Estimated by a model fitted to DFT

ThP(100) [Fm-3m] on top of HfSi<sub>2</sub>(001) [Cmcm] was studied in ML-predicted r²SCAN+rVV10, where its work of separation W<sub>sep</sub> equals 1.59 J m-2.
a Pt(111) coating on Sn-terminated 211 MAX-type Ti<sub>2</sub>SnC(0001) was studied in ML-predicted r²SCAN+rVV10 (remark: this method has passed no lab check, and failed one on pairs that react), where its work of separation W<sub>sep</sub> equals 3.53 J m-2.
Fd-3m LaNi2(110) on Pnma Cd2GeAs4(001) was studied in ML-predicted r²SCAN+rVV10 (remark: this method failed a lab check: work of separation), where its work of separation W<sub>sep</sub> equals 2 J m-2.
Within ML-predicted r²SCAN+rVV10, a Pt<sub>3</sub>Sn(111) coating on molybdenum disilicide-type MoSi<sub>2</sub>(001) (remark: this method has passed no lab check, and failed one on pairs that react) is found to have a work of separation W<sub>sep</sub> of 3.56 J m-2.
MnO<sub>2</sub>(100) [P4<sub>2</sub>/mnm] on top of BeS(110) [F-43m] was studied in ML-predicted r²SCAN+rVV10, where its work of separation W<sub>sep</sub> equals 0.77 J m-2.
Al<sub>2</sub>O<sub>3</sub>(100) [C2/m] on top of Pb<sub>2</sub>ZrTiO<sub>6</sub>(100) [I4mm] [perovskite (110)] was studied in ML-predicted r²SCAN+rVV10, where its work of separation W<sub>sep</sub> equals 0.85 J m-2.
BaNiO3 (10-10) with a Mg (0001) overlayer was studied in ML-predicted r²SCAN+rVV10 (remark: this method failed a lab check: work of separation), where its work of separation W<sub>sep</sub> equals 2.33 J m-2.
W<sub>5</sub>Si<sub>3</sub>(101) [I4/mcm] on top of MoO<sub>2</sub>(10-1) [P2<sub>1</sub>/c] was studied in ML-predicted r²SCAN+rVV10, where its work of separation W<sub>sep</sub> equals 2.8 J m-2.
Li(110) [Im-3m] on top of BaAg<sub>5</sub>(11-21) [P6/mmm] was studied in ML-predicted r²SCAN+rVV10, where its work of separation W<sub>sep</sub> equals 1.41 J m-2.
Cmcm Pd3Te2(010) on Fd-3m ZrW2(110) was studied in ML-predicted r²SCAN+rVV10, where its work of separation W<sub>sep</sub> equals 3.95 J m-2.
Co(10-10) [P6<sub>3</sub>/mmc] on top of ZrRh<sub>3</sub>(100) [Pm-3m] was studied in ML-predicted r²SCAN+rVV10, where its work of separation W<sub>sep</sub> equals 4.38 J m-2.
Within ML-predicted r²SCAN+rVV10, BaTiO<sub>3</sub>(100) [P4mm] on top of InS(100) [Pnnm] is found to have a work of separation W<sub>sep</sub> of 0.44 J m-2.
P-62m Pt2Ge(10-10) on P42/mnm MgF2(100) was studied in ML-predicted r²SCAN+rVV10 (remark: this method failed a lab check: work of separation), where its work of separation W<sub>sep</sub> equals 0.35 J m-2.
MgRh<sub>2</sub>O<sub>4</sub>(100) [Fd-3m] on top of FeSe<sub>2</sub>(101) [Pnnm] was studied in ML-predicted r²SCAN+rVV10, where its work of separation W<sub>sep</sub> equals 1.81 J m-2.
Within ML-predicted r²SCAN+rVV10, TaN(10-11) [P-6m2] on top of SiSe<sub>2</sub>(110) [Ibam] (remark: this method failed a lab check: work of separation) is found to have a work of separation W<sub>sep</sub> of 2.02 J m-2.
ZrC(100) [Fm-3m] on top of Y<sub>2</sub>Si<sub>2</sub>O<sub>7</sub>(110) [C2/m] was studied in ML-predicted r²SCAN+rVV10 (remark: this method failed a lab check: work of separation), where its work of separation W<sub>sep</sub> equals 1.49 J m-2.
LaPd<sub>3</sub>(100) [Pm-3m] on top of Hf(0001) [P6<sub>3</sub>/mmc] was studied in ML-predicted r²SCAN+rVV10, where its work of separation W<sub>sep</sub> equals 4.62 J m-2.
Within ML-predicted r²SCAN+rVV10, P2/c ScTaO4(110) on Pnma YAlO3(001) is found to have a work of separation W<sub>sep</sub> of 1.86 J m-2.
V<sub>3</sub>B<sub>4</sub>(110) [Immm] on top of SmRh(110) [Pm-3m] was studied in ML-predicted r²SCAN+rVV10, where its work of separation W<sub>sep</sub> equals 3.36 J m-2.
NbSi<sub>2</sub>(0001) [P6<sub>2</sub>22] on top of Co<sub>2</sub>MnSi(211) [Fm-3m] was studied in ML-predicted r²SCAN+rVV10, where its work of separation W<sub>sep</sub> equals 4.43 J m-2.
Co(111) [Fm-3m] on top of MoSi<sub>2</sub>(001) [I4/mmm] was studied in ML-predicted r²SCAN+rVV10, where its work of separation W<sub>sep</sub> equals 4.02 J m-2.
SnF<sub>3</sub>(100) [Fm-3m] on top of SiC(100) [F-43m] was studied in ML-predicted r²SCAN+rVV10, where its work of separation W<sub>sep</sub> equals 3.17 J m-2.
Within ML-predicted r²SCAN+rVV10, ZrSi(010) [Cmcm] on top of Hf<sub>3</sub>Ge(100) [P4<sub>2</sub>/n] is found to have a work of separation W<sub>sep</sub> of 3.27 J m-2.
Zr<sub>3</sub>AlN(001) [Cmcm] on top of CsS(011) [Immm] was studied in ML-predicted r²SCAN+rVV10 (remark: this method failed a lab check: work of separation), where its work of separation W<sub>sep</sub> equals 2.12 J m-2.